Approximate values from a learned model

ML-r2SCAN gives Ag6TaNbO8 (space group P-4m2) an effective LO phonon energy ħω_LO of 38.4 meV. ML-r2SCAN gives Na4HgGe2Te6 (space group C2) an effective LO phonon energy ħω_LO of 15.4 meV. ML-r2SCAN gives Ba5La2PtF20 (space group P-31c) an effective LO phonon energy ħω_LO of 36.4 meV. ML-r2SCAN predicts that CaB2H8 (space group Fddd) has an effective LO phonon energy ħω_LO of 45.3 meV. ML-r2SCAN gives Ca6Si9P2S3N12 (space group R3) an effective LO phonon energy ħω_LO of 48.2 meV. ML-r2SCAN predicts that Ba3Al12S20 (space group Pmn21) has an effective LO phonon energy ħω_LO of 23.6 meV. ML-r2SCAN+rVV10 and r2SCAN gives In7Te10 (space group R32) an effective LO phonon energy ħω_LO of 14.7 meV. ML-r2SCAN gives Y2(CN2)3 (space group R-3c) an effective LO phonon energy ħω_LO of 63.7 meV.